Approximate values from a learned model.

With ML-r2SCAN, we obtain for amorphous CoBN (atomic ratio Co:B:N = 49:35:16) (remark: a learned potential made the glass) a formation energy of 0.00 eV/atom.
With ML-DD-r2SCANH with spin-orbit coupling, we obtain for HgBe₄I₁₀ [C2/m] an estimated band gap of 4.05 eV.
Calculations on the (001) surface of Dy8Mg3V4Fe3Ge6 [P-4m2] with ML-r2SCAN yield a surface energy of 0.93 J/m2.
With ML-r2SCAN, we obtain for ordered K₂.₇₅Li₀.₂₅AlF₆ [R3̄] an electronic permittivity of 1.92.
Calculations on La and Si on each other's sites in LaSiAs3 [Pna21] (charge: 0) with ML-r2SCAN yield an energy to exchange two nearby atoms of 3.40 eV.
Calculations on MgB₂C₂ [Cmce] with ML-HSE06 with spin-orbit coupling where it matters, over all directions yield a mean electron effective mass of 0.49 m_e.
Calculations on YLa₂Ir₄Ge₃ [I4/mmm] with ML-r2SCAN yield a bulk modulus of 129 GPa.
With ML-r2SCAN+U, we obtain for PbLa₂MnO₆ [P2₁/c] a formation energy of -2.74 eV/atom.
Calculations on the a-SiO₂/a-HfO₂ heterostructure with a ternary oxide interlayer of 75 cation% Dy and 25 cation% Pm with ML-r2SCAN (remark: a learned potential made the glass; this method failed a lab check; the HfO2 is largely crystalline) yield a threshold shift of -0.430 V.
With ML-r2SCAN+rVV10, we obtain for CoAl(110) on SrMoO4(112) (scheelite structure) (remark: this method failed a lab check) a work of separation of 0.84 J/m².
With ML-r2SCAN, we obtain for Ti₃MgTe₄ [P4̄b2] a bulk modulus of 50.1 GPa.
Calculations on AlGaGeO₅ [Pnma] with ML-r2SCAN yield an electronic permittivity by r2SCAN of 3.17.
With ML-r2SCAN, we obtain for a Cu₃Au₄Ge₄(112) slab [Immm] a work function of 4.71 eV.
Calculations on amorphous Zn–Al–O (32 at.% Zn, 14.4 at.% Al and 53.6 at.% O) with ML-r2SCAN (remark: a learned potential made the glass) yield a static dielectric constant of 10.7.
Calculations on single-layer α-In₂Se₃ (octahedral In down)/Al(110) with ML-r2SCAN+rVV10 yield a unrelaxed work of separation of 1.70 J/m².
With ML-HSE06, we obtain for an In₆UO₁₂(32̄1̄2) slab [R3̄] (from the bulk band edges) an ionization energy of 7.82 eV.